Approximate values: calculated results with some random noise added.

For a system consisting of interfacial Mg occupying Ga or In lattice sites in the In0.25Ga0.75As/GaAs(001) heterostructure (1.56×10¹⁴ per cm²), the approximate r2SCAN segregation energy (from the interior of GaAs) is about -0.23 eV.
Approximate HSE06 predicts the transition level below conduction band (-1/-2) for a La–vacancy defect pair (LaZr–VO) in zircon-type ZrSiO4 to be 0.08 eV.
Result for B_Si at the a-Ti0.33(Si,Ge)0.67/Si0.5Ge0.5 contact (sample 3, plane 1, site 1, neighbours: 1 Ge, 3 Si), approximate r2SCAN (VASP, relaxed) level, segregation energy from the bulk: 0.15 eV.
The approximate PBE0 data give the transition level above valence band (0/-1) for a La–La defect pair (LaAl–LaAl) in α-Al2O3 (R-3c, rhombohedral) as about 8.5 eV.
In this work, the segregation energy per defect for the W Σ9(114) grain boundary with O at interstitial site 1 (2× supercell) at the approximate r2SCAN (Ansatz, on a learned potential's structure, coarse mesh) level is about -2.78 eV.
For substitutional Se on Ge or Si sites at the Ge/Si(001) interface (1.69×10¹⁴ per cm²), the approximate HSE06 segregation energy (from the interior of Si) is 0.01 eV.
At the approximate r2SCAN level, the metastable transition level above valence band (-1/-2) for Al on Ti's site next to Mg on Ti's site in anatase TiO2 (I41/amd) is about 0.2 eV.
Checked the approximate HSE06 binding energy (positive if they attract) (between neutral defects) for a Ga–Te defect pair (GaAs–TeAs) in cubic GaAs and got 1.07 eV.
In the approximate r2SCAN description of a Ga–Sc defect pair (GaZr–ScZr) in monoclinic ZrO2 (remark: the host may rearrange around Ga_Zr–Sc_Zr(0)), the metastable transition level above valence band (0/-1) is 1.61 eV.
For crystalline Cu3Pd on amorphous Al2O3 with 7 O/nm² between them (remark: a learned potential made the glass), the unrelaxed work of separation at the approximate r2SCAN level of theory is 2.28 J/m².
In the case of the In0.6875Ga0.3125As0.1875Sb0.8125/In0.125Al0.375Ga0.5Sb heterojunction, pseudomorphic on InAs(001), the electron barrier from the first layer into the second from approximate HSE06 + SOC is about 0.77 eV.
Turning to the crystalline W3TaN4/amorphous Al2O3 interface, with 2 interfacial O atoms per nm² (remark: a learned potential made the glass), the approximate r2SCAN unrelaxed work of separation amounts to about 1.35 J/m².
For Ti diffusing interstitially in rutile GeO2 (P42/mnm, tetragonal, 4+ charge state) (remark: In r2SCAN a form with the displaced host atom further from the guest, or the host further rearranged, lies up to 0.3 eV below the lowest compact form), the migration barrier (along [0 0 1]) expected from approximate HSE06 is about 0.63 eV.
In the case of substitutional Be on the Si site at the GaP/Si(001) interface (0.84×10¹⁴ per cm²), the segregation energy (from the interior of Si) from approximate r2SCAN is -1.42 eV.
The unrelaxed work of separation for the Ru3Co/amorphous ZrO2 interface (remark: a learned potential made the glass), according to approximate r2SCAN, is about 2.54 J/m².
